CuOS (P2₁3) / ML-r²SCAN+rVV10 / G-modulus: 38 GPa